1. PbSn/a-HfO₂ gate stack, with 7 O/nm² at the interface: ML-r²SCAN (remark: a learned potential made the glass) unrelaxed work of separation 2.83 J/m²
2. PtCu/a-Al₂O₃ gate stack: ML-r²SCAN (remark: a learned potential made the glass) unrelaxed work of separation 1.36 J/m²
3. crystalline GaScN₂/a-Al₂O₃ gate stack: ML-r²SCAN (remark: a learned potential made the glass) unrelaxed work of separation 2.12 J/m²
4. Ru₃Os/a-ZrO₂ gate stack: ML-r²SCAN (remark: a learned potential made the glass) unrelaxed work of separation 2.15 J/m²
5. La₃Au/a-HfO₂ gate stack, with 2 O/nm² at the interface: ML-r²SCAN (remark: a learned potential made the glass) unrelaxed work of separation 3.49 J/m²
6. crystalline Ag₃Ti/a-HfSiO₄ gate stack: ML-r²SCAN (remark: a learned potential made the glass) unrelaxed work of separation 1.44 J/m²
7. crystalline Ta₃ZrC₄/a-ZrO₂ gate stack: ML-r²SCAN (remark: a learned potential made the glass) unrelaxed work of separation 2.07 J/m²
8. Zn₃Hf/a-Al₂O₃ gate stack: ML-r²SCAN (remark: a learned potential made the glass) unrelaxed work of separation 1.17 J/m²
9. crystalline Cr₃WN₄/a-HfO₂ gate stack, with 7 O/nm² at the interface: ML-r²SCAN (remark: a learned potential made the glass) unrelaxed work of separation 3.46 J/m²
10. crystalline AgNi on amorphous HfO2 with 2 O/nm² between them: ML-r²SCAN (remark: a learned potential made the glass) unrelaxed work of separation 1.89 J/m²
11. Nb3Ni on amorphous Al2O3: ML-r²SCAN (remark: a learned potential made the glass) unrelaxed work of separation 2.57 J/m²
12. crystalline PtTa/a-Al₂O₃ gate stack, with 4.5 O/nm² at the interface: ML-r²SCAN (remark: a learned potential made the glass) unrelaxed work of separation 2.67 J/m²